# Approximate values from a learned model for materials that may not exist

Compound & Symmetry & Method & Remark & Highest phonon wavenumber at q = 0 (without LO–TO splitting) [cm-1] \\
\hline
BaCaZnO3 & Cmcm & ML-DFT-r2SCAN & without LO-TO splitting & 585 \\
Cu3AgP8 & P1 & ML-DFT-r2SCAN & without LO-TO splitting & 493 \\
BaSbTe$_{3}$ & P2$_{1}$/m, #11 & ML-DFT-r2SCAN & without LO-TO splitting & 168 \\
ZnH$_{4}$Np$_{4}$O$_{4}$ & P2$_{1}$/m, #11 & ML-DFT-r2SCAN & without LO-TO splitting & 1242 \\
In$_{2}$Ge$_{5}$Se$_{4}$S$_{4}$ & I-4m2, #119 & ML-r2SCAN+rVV10 & without LO-TO splitting & 309 \\
CaGeSeO$_{6}$ & P312, #149 & ML-DFT-r2SCAN & without LO-TO splitting & 730 \\
Cu$_{4}$ORh$_{3}$ & Pm-3m, #221 & ML-DFT-r2SCAN & without LO-TO splitting & 396 \\
ScCoCa$_{2}$PO$_{3}$ & P4/nmm, #129 & ML-DFT-r2SCAN & without LO-TO splitting & 719 \\
Bi$_{2}$Ba$_{3}$Se$_{2}$S$_{4}$ & R-3m, #166 & ML-r2SCAN+rVV10 & without LO-TO splitting & 257 \\
ZnMg$_{2}$S$_{3}$ & Cmc2$_{1}$, #36 & ML-r2SCAN+rVV10 & without LO-TO splitting & 358 \\
TiRb$_{2}$Br$_{4}$F$_{2}$ & C2/m, #12 & ML-r2SCANh & without LO-TO splitting & 584 \\
V$_{2}$NiF$_{12}$ & P-1, #2 & ML-DFT-r2SCAN & without LO-TO splitting & 771 \\